Predictions of a model fitted to DFT (not calculations).

Na2SSn3 [P63/mmc] was studied in ML-DFT (r2SCAN), where its stiffness coefficient c11 equals 61 GPa.
PrAuGa [P6̄2m] was studied in ML-DFT (r2SCAN), where its stiffness coefficient c11 equals 128 GPa.
Within ML-r2SCAN+U, MnS₂O₅ [C2/c] is found to have a stiffness coefficient c11 of 61 GPa.
La₄Pd₃Cu [Pmm2] was studied in ML-DFT (r2SCAN), where its stiffness coefficient c11 equals 81 GPa.